Surrogate-model predictions

1. Mg(0001) on NiGe(111) (MnP structure): estimated r2SCAN+rVV10 (remark: this method has passed no lab check, and failed one on pairs that react) work of separation 1.77 J/m²
2. Sr<sub>3</sub>Ti<sub>2</sub>O<sub>7</sub> (001) (I4/mmm)/ZnSnP<sub>2</sub> (110) (I-42d) interface: estimated r2SCAN+rVV10 work of separation 0.81 J/m²
3. LuRh<sub>2</sub> (100) (Fd-3m)/TaN (10-10) (P-6m2) interface: estimated r2SCAN+rVV10 work of separation 2.64 J/m²
4. Cmcm YSi(111) on P63/mmc PtSb(10-10): estimated r2SCAN+rVV10 work of separation 1.54 J/m²